Estimates, from a fitted model

# ML-estimated formation energy [eV/atom]; ML-estimated volume per atom [Å³ per atom]; ML-estimated coefficient of thermal expansion [10⁻⁶/K]; ML-estimated shear modulus μ [gigapascals]
EuH: -0.53, 20.3, 24.4, 20.7
CsLiO (I4/mmm, #139): -1.6, 19.94, 26.9, 12.0
AuLiBr4: -0.71, 27.6, 33.0, 6.5
Rh3Ga: -0.36, 13.86, 10.9, 78
Rb4Hf10Te17V3: -1.0, 28.7, 17.5, 24.0
AsCl2O: -1.0, 23.9, 35.3, 5.9
Ag2S5: -0.04, 21.1, 18.4, 11.3
Sn2NaN3: -0.16, 13.58, 10.3, 70
SmClTe: -2.1, 27.1, 15.4, 29.0
SiPdI4Br2: -0.48, 36.6, 28.9, 5.6
Ag3CuSe2: -0.17, 19.47, 17.8, 14.6
CrLi4GeO7: -2.1, 10.64, 16.0, 37.6
Co0.98GdNb0.02O2.968: -2.6, 10.58, 9.8, 91
TaBa2N3: -1.3, 19.90, 10.5, 32.9
manganese germanium diarsenide: -0.18, 22.3, 7.7, 27.9
WHgCrO6 (P-31c, #163): -1.8, 12.50, 8.7, 40.1
InGd3: -0.43, 29.3, 13.0, 26.5
Cu2GeO3: -1.2, 12.28, 8.7, 26.2
Tl2Ce: -0.43, 28.2, 19.4, 23.5
Cd6Cr4Ba2Ge3O20: -2.1, 12.90, 8.7, 51
TiNa2O3: -2.7, 13.04, 17.9, 34.4
CdBa: -0.33, 37.2, 20.8, 13.8
AlBr8Fe2K: -1.2, 29.9, 24.5, 7.0
CuZnCO3F2: -1.8, 10.69, 11.9, 36.6